{"formula": "amorphous Se₄₁Zr₃₇In₂₂", "xc": "ML-r2SCAN with HSE06's shift", "remark": "a learned potential made the glass; this method failed a lab check", "predicted Eg (Tauc) [eV]": 1.84}
{"formula": "amorphous C39Co43N18 at 2.388 g/cm³", "xc": "ML-r2SCAN+rVV10", "remark": "a learned potential made the glass", "E_form [eV atom⁻¹]": 0.32}